* SrIn2O4 (space group Pnma), F on O's site: ML-r²SCAN with HSE06 band edges (remark: further charges may be stable) donor level (0/1+) above Ev 3.47 eV
* Cu6Zn3Ge4S12 (space group R3, no. 146), Se(Ge), under the most favorable growth conditions for the defect: ML-r²SCAN with HSE06 band edges (remark: further charges may be stable) defect formation energy at mid-gap 2.27 eV
* a-(Al2O3)0.573(TiO2)0.291(Ta2O5)0.137: ML-r2SCAN (remark: a learned potential made the glass) energy of formation per atom -3.07 eV per atom
* a-(HfO2)0.817(Lu2O3)0.183: ML-r2SCAN (remark: a learned potential made the glass) low-frequency dielectric constant 17.8
* Na4Ca2Mg2SiP8 (space group P-1, no. 2): ML-r2SCAN electron band mass 0.70 m₀
* Pd3SiTe5 (space group P31m, no. 157): ML-r2SCAN unscreened plasma frequency 3.43 eV
* K2Rb2AgO10 (space group P21/c, no. 14), T = 300 K: ML-r2SCAN isotopically pure lattice thermal conductivity 0.78 W/m·K
* C14H14FeNb2O8 (space group P-1): ML-r²SCAN+rVV10 electron band mass 12.8 m₀
* MgZnHgS3 (space group Cmc21, no. 36), (010) surface plane, from the bulk band edges: ML-r2SCAN E_vac − E_VBM 6.45 eV
* BaP10 (space group Cmc21, no. 36), Se(P): ML-HSE06 (remark: further charges may be stable) donor level (0/1+) above Ev 1.34 eV
* CaCu2O4 (space group Pmna, no. 53), (111) surface plane, from the bulk band edges: ML-HSE06 E_vac − E_VBM 7.45 eV
* crystalline Sr3Mo on amorphous Al2O3 with 7 O/nm² between them: ML-r2SCAN (remark: a learned potential made the glass) work of adhesion Wad for rigid separation 2.35 J/m^2